formula  space group  functional  formation enthalpy [eV/atom]
intermetallic Mg3Co2Sn3Rh2  C2/c, #15  ML-HSE06  -0.3